These calculated values have been blurred a little, so none is exact

Crystal	Space group	System	Method	Remark	Result
cubic diamond (C)	-	N_C–P_C complex	approximate HSE06	-	E_bind for neutral defects (isolated defects minus complex) 2.56 eV
m-HfO2	-	Ca_Hf–Y_Hf complex	approximate HSE06	the host may rearrange around Ca_Hf–Y_Hf(0); the host may rearrange around Ca_Hf(0); the host may rearrange around Y_Hf(+1)	E_bind for Fermi level at the host's own trapped hole's level (isolated defects minus complex) 0.58 eV
GaN	-	Al_Ga–Cd_Ga complex	approximate HSE06	-	E_bind for (Al_Ga-Cd_Ga)^× formed from Al_Ga^× + Cd_Ga^× (isolated defects minus complex) 0.55 eV
monoclinic ZnGaInO4	No. 10	W_In–O_i complex, ordered alloy phase	approximate HSE06	the host may rearrange around W_In–O_i(0)	E_bind for (W_In-O_i)^× formed from W_In^•• + O_i′′ (isolated defects minus complex) 2.47 eV
tungstenite (WS2)	No. 194	Cl_S–Cl_S complex	approximate HSE06	Cl_S–Cl_S(+2) has its parts in two layers	E_bind for E_F at midgap (isolated defects minus complex) 0.14 eV
2H-WSe2	P63/mmc	Nb on W's site next to a vacancy of W	approximate HSE06	-	E_bind for (Nb_W-V_W)^× formed from Nb_W′ + V_W^× + h⁺ (isolated defects minus complex) 0.47 eV
alpha-quartz SiO2	No. 154	Ga_Si–Mg_Si complex	approximate HSE06	the host may rearrange around Mg_Si(0)	E_bind for (Ga_Si-Mg_Si)^× formed from Ga_Si^× + Mg_Si^× (isolated defects minus complex) 2.42 eV
ZnSe	-	Li_Zn–Li_Zn complex	approximate HSE06	-	E_bind for neutral defects (isolated defects minus complex) 0.53 eV
theta-Al2O3	C2/m	Ga on Al's site next to a vacancy of O	approximate HSE06	-	E_bind for (Ga_Al-V_O)′′ formed from Ga_Al^× + V_O′ + e⁻ (isolated defects minus complex) 1.78 eV
monoclinic ZrO2	P21/c	Hf on Zr's site next to Ti on Zr's site	approximate HSE06	-	E_bind for (Hf_Zr-Ti_Zr)^× formed from Hf_Zr^× + Ti_Zr^× (isolated defects minus complex) 0.06 eV
diamond cubic Si	Fd-3m	Te on Si's site next to interstitial C	approximate HSE06	-	E_bind for E_F at the VBM (isolated defects minus complex) 0.3 eV
sinoite (Si2N2O)	-	H_i–H_i complex	approximate HSE06	the host may rearrange around H_i–H_i(-2)	E_bind for (H_i-H_i)′′ formed from H_i′ + H_i′ (isolated defects minus complex) -0.16 eV
Ge	-	N_Ge–O_i complex	approximate HSE06	-	E_bind for (N_Ge-O_i)^× formed from N_Ge^× + O_i^× (isolated defects minus complex) 0.72 eV
β-SiC	-	Al_Si–P_Si complex	approximate HSE06	Al_Si(0) may not be converged	E_bind for neutral defects (isolated defects minus complex) 1.94 eV
cubic BAs	No. 216	C_As–C_As complex	approximate HSE06	-	E_bind for (C_As-C_As)′′ formed from C_As′ + C_As′ (isolated defects minus complex) -1.07 eV
zinc-blende SiGe	F-43m	vacancy of Si next to interstitial H, an ordered alloy	approximate HSE06	-	E_bind for E_F at the VBM (isolated defects minus complex) 1.42 eV
ZnO	-	V_Zn–V_Zn complex	approximate HSE06	the host may rearrange around v_Zn–v_Zn(0)	E_bind for neutral defects (isolated defects minus complex) 1.18 eV
monoclinic ZrHfO4	No. 7	F_O–Sc_Hf complex, ordered alloy phase	approximate HSE06	-	E_bind for (F_O-Sc_Hf)′′ formed from F_O′ + Sc_Hf′ (isolated defects minus complex) 0.22 eV
h-BN	P63/mmc	C on B's site next to N on B's site	approximate HSE06	-	E_bind for (C_B-N_B)^•• formed from C_B^• + N_B^• (isolated defects minus complex) -1.72 eV
AlN	-	Hf_Al–H_i complex	approximate HSE06	-	E_bind for (Hf_Al-H_i)^•• formed from Hf_Al^• + H_i^• (isolated defects minus complex) -0.56 eV
β-Ga2O3	C2/m	Al on Ga's site next to a vacancy of Ga	approximate HSE06	Al_Ga–v_Ga can rearrange into a lower defect; v_Ga can rearrange into a lower defect	E_bind for (Al_Ga-V_Ga)′ formed from Al_Ga^× + V_Ga′ (isolated defects minus complex) -0.28 eV
cubic In2O3	-	N_O–Sn_In complex	approximate HSE06	-	E_bind for (N_O-Sn_In)^× formed from N_O′ + Sn_In^• (isolated defects minus complex) 0.69 eV
rutile SnO2	-	Al_Sn–Al_Sn complex	approximate HSE06	-	E_bind for (Al_Sn-Al_Sn)′ formed from Al_Sn′ + Al_Sn^× (isolated defects minus complex) 0.48 eV
β-Si3N4	No. 176	P_Si–V_Si complex	approximate HSE06	P_Si–v_Si(-5) may not be converged; P_Si–v_Si can rearrange into a lower defect; some electrons of P_Si(-3) may be the host's own; v_Si(-4) may not be converged; v_Si can rearrange into a lower defect	E_bind for E_F at the CBM (isolated defects minus complex) -1.97 eV
rhombohedral LaAlO3	R-3c	Ca on La's site next to Ca on La's site	approximate HSE06	-	E_bind for (Ca_La-Ca_La)′ formed from Ca_La′ + Ca_La^× (isolated defects minus complex) -0.42 eV
zircon-type HfSiO4	-	F_O–Y_Hf complex	approximate HSE06	-	E_bind for E_F at the VBM (isolated defects minus complex) 0.08 eV